Estimated by a model fitted to DFT

compound  space group  system  theory  remark  result
wurtzite GaN  P63mc  Sc on Ga's site next to interstitial Cr  estimated hybrid DFT (HSE06)  shallow levels aren't counted  triple donor level (+2/+3) above E<sub>v</sub> 0.56 eV
anatase (titanium dioxide)  -  sodium interstitial defect neighboring a nitrogen dopant on an oxygen site (Na<sub>i</sub>–N<sub>O</sub>)  surrogate hybrid DFT (HSE06)  -  association energy (N<sub>O</sub>[+5] + Na<sub>i</sub>[+1] → (N<sub>O</sub>–Na<sub>i</sub>)[+6], positive = bound) -0.32 eV
zinc selenide  -  iodine dopant on a selenium site neighboring a chlorine dopant on a selenium site (ISe–ClSe)  surrogate hybrid DFT (HSE06)  -  association energy (neutral defects, positive = bound) -0.27 eV
Y2O3  Ia-3  B migration by the interstitial mechanism, bixbyite, charge +3  ML-predicted hybrid DFT (HSE06)  -  migration barrier 2.11 eV
rutile SnO2  P42/mnm  Hf on Sn's site next to Se on O's site  ML-predicted hybrid DFT (HSE06)  -  association energy (neutral defects, positive = bound) -0.08 eV
indium phosphide  -  phosphorus vacancy defect neighboring an arsenic dopant on an indium site (VP–AsIn)  estimated hybrid DFT (HSE06)  -  association energy (neutral defects, positive = bound) 1.36 eV
ceria (CeO2)  Fm-3m  Al on Ce's site next to P on Ce's site  ML-predicted hybrid DFT (HSE06)  -  association energy (neutral defects, positive = bound) 2.95 eV
A-type lanthana  -  antimony dopant on a lanthanum site neighboring a phosphorus dopant on a lanthanum site (SbLa–PLa)  ML-predicted hybrid DFT (HSE06)  shallow levels aren't counted  transition level (-2/0) above E<sub>v</sub> 4.14 eV